Surrogate-model predictions for real and hypothetical materials.

Calculations on TaNi$_4$Zn$_5$ [P4/mmm] with ML-r2SCAN yield a plasma frequency of 4.9 eV.